Crystal; Space group; Case; Method; Remark; Result
LaIn(AsO4)2; I-4; at 300 K; ML-r²SCAN; -; κ_lat without phonon-isotope scattering 1.98 W/(m K)
Al₂O₃–IrPt interface; -; -; ML-r²SCAN; a learned potential made the glass; unrelaxed interfacial separation energy per unit area 1.24 J m-2
TaLa₅C₄(1 0 0); C2/m, no. 12; -; an ML model of the study of adsorption in HSE06 (starting from r2SCAN+rVV10's structures); -; E_ad of S using HSE06 -3.59 eV
BaMg₂Sb₂(0001)/Ge(100) heterojunction; -; -; ML-r2SCAN+rVV10 with HSE06 band edges; -; valence band offset ΔE_v (positive if lower in the substrate) -0.58 eV
Tb₂OS₂(0 1 1); Immm, no. 71; -; ML-r²SCAN; 4f levels left out; IP 6.07 eV
YMg2Al; Cmcm; (010) surface; ML-r²SCAN; -; E_surf 0.95 J m-2
Na(110) on SrVO3(110) (cubic perovskite structure); -; -; ML-r2SCAN+rVV10; this method failed a lab check; W_sep 1.00 J m-2
Si₀.₇₆Al₀.₂Sc₀.₀₄OxNy glass (N/(N+O) = 0.35); -; -; ML-HSE; a learned potential made the glass; predicted gap with tail states 4.36 eV
Cu₆Ag₂AsPd₂₇; Pmm2, no. 25; -; ML-r²SCAN; -; direction-averaged coefficient of linear thermal expansion (CLTE) at room temperature 12.9 ppm/°C
FrHF₂(1 0 0); Pa3̄, no. 205; -; ML-r²SCAN; -; E_surf 0.17 J m-2
LuOI; P1, no. 1; temperature: 300; ML-r2SCAN+rVV10; -; Tr(κ_L)/3 of the isotopically pure material at room temperature (BTE, r2SCAN functional) 3.7 W/(m K)
AgNiCoO4; P21/m; -; ML-HSE; -; high-frequency dielectric constant 8.1
Y₂BiO₂(001)/Sr₄As₂O(001) interface; -; -; ML-r2SCAN+rVV10 with HSE06 band edges; this method failed a lab check; electron barrier height 0.20 eV
Cd₃In₂Pd₄Ni₂Hf₂Sc₃; I4̄m2, no. 119; -; ML-r2SCAN+rVV10; -; bulk modulus B_0 125 GPa
InAs/In0.125Al0.875As on InP(001); -; -; ML-HSE06 + spin-orbit coupling; this method failed a lab check; conduction band offset ΔE_c (positive if lower in the first layer) 0.90 eV
MgBa₂Se₃; Pc, no. 7; -; ML-HSE; -; high-frequency dielectric constant 4.83
K5Nb2S4Cl9; Immm; Cl vacancy; ML-HSE; further charges may be stable; (0/-1) defect level above the top of the valence band 1.43 eV
amorphous Ge60Sb7Se33; -; -; ML-r2SCAN+rVV10; a learned potential made the glass; formation energy E_f 0.01 eV per atom
Mn₂CaGe₂(1 0 4); I4/mmm, no. 139; -; ML-r²SCAN; -; workfunction 3.68 eV
Ta₂PdO₆; P4₂/mnm, no. 136; -; ML-r2SCAN+U; -; shear elastic modulus 77 GPa
CuZn(110)–WO₃(1̄01) interface; -; -; ML-r2SCAN+rVV10; this method failed a lab check; W_sep 0.63 J m-2
CaAu2Si2; P4/nmm; -; ML-r²SCAN; -; plasma frequency ω_p 5.43 eV
amorphous B68Hf24Si8 oxynitride with 17% N; -; -; ML-r²SCAN; a learned potential made the glass; static k value 7.21
MgSiAsP; I2₁2₁2₁, no. 24; V_P center; ML-r2SCAN with HSE06 band edges; further charges may be stable; (+1/0) defect level above the top of the valence band 0.94 eV
Ca₅B₃O₉F; Cm, no. 8; fluorine interstitial migration, ion charge: -1, path: the easiest; ML-r2SCAN on a learned potential's paths; -; E_mig 0.11 eV
TiB contact on 3C-SiC(110); -; -; ML-r²SCAN; -; interfacial energy γ 1.97 J m-2
Ti3V5O16; P-1; at 300 K; ML-r2SCAN+U; -; κ_lat without phonon-isotope scattering 5.7 W/(m K)
Cu₃Au(111)–PbWO₄(101) interface; -; -; ML-r2SCAN+rVV10 with HSE06 band edges; -; electron barrier height 2.07 eV
K2TaNbO6; R3m; K on Ta's site, in the growth that favours it most; ML-r2SCAN with HSE06 band edges; further charges may be stable; formation energy for E_F in the middle of the band gap 4.17 eV
NaPbP3O9; P-1; neutral Pb vacancy, Pb-rich; ML-r²SCAN; -; E_f 7.20 eV
I4/mmm In(001) on C2/c SrAl4O7(110); -; -; ML-r2SCAN+rVV10; this method failed a lab check; W_sep 0.93 J m-2
amorphous B37Al34Mo29 oxynitride with 21% N; -; -; ML-r2SCAN with HSE06's shift; "a learned potential made the glass; this method failed a lab check"; predicted band gap energy by the Tauc method 3.67 eV